ML-r2SCAN meta-GGA gives Al3Hf on amorphous Al2O3 (remark: a learned potential made the glass) an unrelaxed Wad of 1.6 J/m2.
ML-r2SCAN meta-GGA gives the Tc₃Pd/amorphous ZrO₂ interface (remark: a learned potential made the glass) an unrelaxed Wad of 2.0 J/m2.
ML-r2SCAN meta-GGA predicts that the crystalline Zr₃TaN₄/amorphous Al₂O₃ interface, with 7 interfacial O atoms per nm² (remark: a learned potential made the glass) has an unrelaxed Wad of 4.2 J/m2.
ML-r2SCAN meta-GGA predicts that the Ga₃Al/amorphous Al₂O₃ interface (remark: a learned potential made the glass) has an unrelaxed Wad of 1.1 J/m2.